Ti8Ni4Ir8Pd4Rh7Au [P4mm, tetragonal] was studied in ML-DFT-r2SCAN, where its ε2^inter(1 eV) equals 47.9.
RaCa6O(AsO4)4 [R-3m, rhombohedral] was studied in ML-DFT-r2SCAN, where its strongest infrared line wavenumber equals 756 cm^-1.
Within ML-DFT-r2SCAN, Sr2Ni3AgSb4 [R-3, rhombohedral] is found to have a reflectance at 650 nm of 43.7 %.
Ga2GePd6Au8 [P1, triclinic] was studied in ML-DFT-r2SCAN, where its ħω_p (intraband, unscreened) equals 4.72 eV.
K2Be2SnF8 [R-3m, rhombohedral] was studied in ML-r2SCAN with spin–orbit coupling, where its r²SCAN energy gap with spin-orbit interaction equals 4.99 eV.
Gd3NbO7 [P-1] was studied in ML-DFT-r2SCAN, where its predicted smallest valence-to-conduction band separation at the same k-point equals 3.24 eV.
Y3Cu9Sc2 [Immm, orthorhombic] was studied in ML-DFT-r2SCAN, where its position of the lowest plasmon resonance equals 12.9 eV.
YCrCu4 [P4/mmm, tetragonal] was studied in ML-DFT-r2SCAN, where its C12 equals 84 GPa.
SrVB18IrW9 [P4_2/nnm, tetragonal] was studied in ML-DFT-r2SCAN, where its ε2^inter(5 eV) equals 10.1.
Within ML-r2SCAN+rVV10 shifted to the HSE06 gap, Ge7H5CaNO5 [P2_1/c, monoclinic] is found to have a long-wavelength Δn of 0.092.
Within ML-DFT-r2SCAN, Zr10Al6OsO3 [P-1, triclinic] is found to have an ε′(633 nm) of 1.9.
Na2MgThS4 [I-4m2, tetragonal] was studied in ML-DFT-HSE06, where its predicted smallest valence-to-conduction band separation at the same k-point equals 3.25 eV.